# Properties predicted by machine learning for known or invented materials

With ML-r2SCAN with HSE06's shift, we obtain for amorphous Pt61B31Si8 oxide (remark: a learned potential made the glass; this method failed a lab check) a predicted Tauc gap of 3.80 eV.
With ML-r2SCAN+rVV10 with HSE06 band edges, we obtain for 1L-WSi2N4/NbN(100) (remark: this method failed a lab check) an electron barrier of 0.07 eV.